Rough figures, taken from calculations and perturbed at random

Within approximate HSE06 hybrid DFT, a defect pair of a tungsten substitutional on hafnium and a zirconium substitutional on hafnium in monoclinic hafnia (P2$_{1}$/c, monoclinic) is found to have a binding energy (W$_{Hf}^{+2}$ + Zr$_{Hf}^{0}$ → (W$_{Hf}$–Zr$_{Hf}$)$^{+2}$, positive if bound) of 0.11 eV.

Within approximate HSE06 hybrid DFT, C on Al's site next to Ge on Al's site in alpha-Al2O3 (R-3c) (remark: C_Al–Ge_Al(-2) has rearranged away from the named sites; the host may rearrange around C_Al–Ge_Al(-2)) is found to have a binding energy (C$_{Al}^{-1}$ + Ge$_{Al}^{-1}$ → (C$_{Al}$–Ge$_{Al}$)$^{-2}$, positive if bound) of 1.49 eV.

A defect pair of a carbon-on-silicon antisite defect and a fluorine substitutional on carbon in 4H-silicon carbide was studied in approximate HSE06 hybrid DFT, where its charge-state transition level (+2/+1) referenced to the VBM equals 1.81 eV.